crystal & space group & system & theory & remark & result \\
\hline
SrBiO$_{2}$Br & Cmcm & substitutional fluorine on the oxygen site ($\mathrm{F_{O}}$), under the most favorable growth conditions for the defect & ML-r2SCAN with HSE06 band edges & further charges may be stable & formation energy (E$_{F}$ = E$_{g}$/2) 0.58 eV \\
HgTe$_{2}$ & Pna2$_{1}$ & interstitial hydrogen atom ($\mathrm{H_{i}}$), under the most favorable growth conditions for the defect & ML-r2SCAN with HSE06 band edges & further charges may be stable & formation energy (E$_{F}$ = E$_{g}$/2) 1.44 eV \\
Sr$_{6}$CaZr(BO$_{3}$)$_{6}$ & R$\bar{3}$ & substitutional chlorine on the oxygen site ($\mathrm{Cl_{O}}$), under the most favorable growth conditions for the defect & ML-r2SCAN with HSE06 band edges & further charges may be stable & formation energy (E$_{F}$ = E$_{g}$/2) 1.41 eV \\
HgSe & P3221 & Zn on Hg's site & an ML model of the study of a defect (r2SCAN+rVV10, against HSE06's band edges) & further charges may be stable & defect formation energy (DFE) with E$_{F}$ at the center of the band gap, under defect-favoring growth conditions 0.31 eV \\
HgIn$_{4}$P$_{4}$S & R3m & substitutional europium on the mercury site ($\mathrm{Eu_{Hg}}$), under the most favorable growth conditions for the defect & ML-r2SCAN+rVV10 with HSE06 band edges & further charges may be stable & formation energy (E$_{F}$ = E$_{g}$/2) 1.39 eV \\
Hf$_{2}$ON$_{2}$ & C2/m & interstitial carbon atom ($\mathrm{C_{i}}$) & an ML model of the study of a defect (r2SCAN, against HSE06's band edges) & further charges may be stable & defect formation energy (DFE) with E$_{F}$ at the center of the band gap, under defect-favoring growth conditions 3.42 eV \\
ordered In$_{0.75}$Al$_{0.25}$P & P$\bar{4}$3m & interstitial carbon atom ($\mathrm{C_{i}}$) & an ML model of the study of a defect (r2SCAN, against HSE06's band edges) & further charges may be stable & defect formation energy (DFE) with E$_{F}$ at the center of the band gap, under defect-favoring growth conditions 4.51 eV \\
Ba$_{3}$Lu$_{2}$O$_{6}$ & I4/mmm & lutetium interstitial ($\mathrm{Lu_{i}}$), under the most favorable growth conditions for the defect & ML-r2SCAN with HSE06 band edges & further charges may be stable & formation energy (E$_{F}$ = E$_{g}$/2) -0.31 eV \\
BaAgCrSe$_{3}$ & P2$_{1}$/m & interstitial hydrogen atom ($\mathrm{H_{i}}$), under the most favorable growth conditions for the defect & ML-r2SCAN+rVV10 with HSE06 band edges & further charges may be stable & formation energy (E$_{F}$ = E$_{g}$/2) 1.73 eV \\
KGaGeSe$_{4}$ & Pnnm & selenium-on-germanium antisite ($\mathrm{Se_{Ge}}$), under the most favorable growth conditions for the defect & ML-r2SCAN with HSE06 band edges & further charges may be stable & formation energy (E$_{F}$ = E$_{g}$/2) 1.40 eV \\
La2CuSbS5 & Cmc21 & V on Cu's site & an ML model of the study of a defect (r2SCAN, against HSE06's band edges) & further charges may be stable & defect formation energy (DFE) with E$_{F}$ at the center of the band gap, under defect-favoring growth conditions 1.01 eV \\
Hg$_{3}$ZnTeS$_{3}$ & R3m & substitutional hydrogen on the tellurium site ($\mathrm{H_{Te}}$), under the most favorable growth conditions for the defect & ML-r2SCAN with HSE06 band edges & further charges may be stable & formation energy (E$_{F}$ = E$_{g}$/2) 0.75 eV \\